ML-r²SCAN gives a crystalline MoZrC₂ gate on a-ZrO₂ (remark: a learned potential made the glass; this method failed a lab check) an eWF of 4.03 eV.

ML-r²SCAN gives a largely disordered IrLu gate on a-HfO₂ (remark: a learned potential made the glass; this method failed a lab check) an eWF of 3.60 eV.

ML-r²SCAN gives a crystalline NbWC₂ gate on a-ZrO₂, with 4.5 O/nm² at the interface (remark: a learned potential made the glass; this method failed a lab check) an eWF of 4.02 eV.

ML-r²SCAN predicts that a Mg₃Ir gate on a-ZrO₂, with 7 O/nm² at the interface (remark: a learned potential made the glass; this method failed a lab check) has an eWF of 3.65 eV.

ML-r²SCAN predicts that a W₃Lu gate on a-HfO₂ (remark: a learned potential made the glass; this method failed a lab check) has an eWF of 3.45 eV.

ML-r²SCAN gives a crystalline PtW gate on a-ZrO₂ (remark: a learned potential made the glass; this method failed a lab check) an eWF of 4.39 eV.

ML-r²SCAN gives an Ir₃Ag gate on a-ZrO₂ (remark: a learned potential made the glass; this method failed a lab check) an eWF of 4.41 eV.

ML-r²SCAN predicts that a crystalline TiZrN₂ gate on a-Al₂O₃ (remark: a learned potential made the glass; this method failed a lab check) has an eWF of 3.21 eV.

ML-r²SCAN predicts that a crystalline NbTaAl₂ gate on a-ZrO₂ (remark: a learned potential made the glass; this method failed a lab check) has an eWF of 3.78 eV.

ML-r²SCAN gives a crystalline Ta₃NbC₄ gate on a-Al₂O₃, with 4.5 O/nm² at the interface (remark: a learned potential made the glass; this method failed a lab check) an eWF of 4.15 eV.

ML-r²SCAN predicts that a crystalline Nb₃YN₄ gate on a-Al₂O₃, with 4.5 O/nm² at the interface (remark: a learned potential made the glass; this method failed a lab check) has an eWF of 4.86 eV.

ML-r²SCAN predicts that Nb3W on amorphous HfO2 with 2 O/nm² between them (remark: a learned potential made the glass; this method failed a lab check) has an eWF of 3.88 eV.

ML-r²SCAN gives crystalline Rh on amorphous Al2O3 (remark: a learned potential made the glass; this method failed a lab check) an eWF of 5.10 eV.

ML-r²SCAN predicts that a Lu₃W gate on a-ZrO₂ (remark: a learned potential made the glass; this method failed a lab check) has an eWF of 3.56 eV.

ML-r²SCAN predicts that a Mo₃Tc gate on a-HfO₂ (remark: a learned potential made the glass; this method failed a lab check) has an eWF of 3.88 eV.

ML-r²SCAN predicts that crystalline W3LuC4 on amorphous ZrO2 (remark: a learned potential made the glass; this method failed a lab check) has an eWF of 3.95 eV.

ML-r²SCAN gives crystalline Mn on amorphous Al2O3 with 7 O/nm² between them (remark: a learned potential made the glass; this method failed a lab check) an eWF of 5.31 eV.

ML-r²SCAN predicts that a Pt₃Si gate on a-SiO₂ (remark: a learned potential made the glass; this method failed a lab check) has an eWF of 4.92 eV.

ML-r²SCAN gives AgOs on amorphous Al2O3 (remark: a learned potential made the glass; this method failed a lab check) an eWF of 4.08 eV.

ML-r²SCAN predicts that a crystalline ZrNbN₂ gate on a-HfO₂, with 4.5 O/nm² at the interface (remark: a learned potential made the glass; this method failed a lab check) has an eWF of 4.52 eV.

ML-r²SCAN gives a Sb₃Al gate on a-ZrO₂ (remark: a learned potential made the glass; this method failed a lab check) an eWF of 3.95 eV.

ML-r²SCAN gives a Fe₃Bi gate on a-ZrO₂ (remark: a learned potential made the glass; this method failed a lab check) an eWF of 4.39 eV.

ML-r²SCAN gives largely disordered AgRe on amorphous Al2O3 (remark: a learned potential made the glass; this method failed a lab check) an eWF of 4.13 eV.

ML-r²SCAN predicts that a Lu gate on a-Al₂O₃ (remark: a learned potential made the glass; this method failed a lab check) has an eWF of 3.41 eV.

ML-r²SCAN gives a Ru₃V gate on a-HfO₂ (remark: a learned potential made the glass; this method failed a lab check) an eWF of 4.21 eV.

ML-r²SCAN gives PbZr on amorphous SiO2 (remark: a learned potential made the glass; this method failed a lab check) an eWF of 4.15 eV.

ML-r²SCAN gives a crystalline V₃Zn gate on a-HfO₂, with 7 O/nm² at the interface (remark: a learned potential made the glass; this method failed a lab check) an eWF of 4.02 eV.

ML-r²SCAN predicts that a largely disordered Tc₃Al gate on a-Al₂O₃, with 4.5 O/nm² at the interface (remark: a learned potential made the glass; this method failed a lab check) has an eWF of 4.81 eV.

ML-r²SCAN predicts that a TiBa gate on a-ZrO₂ (remark: a learned potential made the glass; this method failed a lab check) has an eWF of 3.56 eV.

ML-r²SCAN gives a NiZn gate on a-HfO₂ (remark: a learned potential made the glass; this method failed a lab check) an eWF of 3.85 eV.

ML-r²SCAN gives Hf3Au on amorphous HfO2 (remark: a learned potential made the glass; this method failed a lab check) an eWF of 3.49 eV.

ML-r²SCAN gives an IrTa gate on a-Al₂O₃ (remark: a learned potential made the glass; this method failed a lab check) an eWF of 4.09 eV.